## Zn₂Ti₂SnO₇ in Cmcm, No. 63
ML-r2SCAN results
hole mass: 2.75 m_e

## Y₃CrO₇ in Cmcm, No. 63
ML-r2SCAN results
hole mass: 2.75 m_e